Estimated by a model fitted to DFT

Crystal & Functional & Remark & Interface separation energy [J/m^2] \\
\hline
monoclinic Ta$_{2}$Te$_{3}$(20$\bar{1}$) grown on cubic Ge(111) & estimated r2SCAN+rVV10 & this method failed a lab check: work of separation & 0.6 \\
hexagonal Zr$_{5}$Ge$_{3}$(10$\bar{1}$0) grown on hexagonal ZrB$_{2}$(10$\bar{1}$1) & estimated r2SCAN+rVV10 & - & 3.9 \\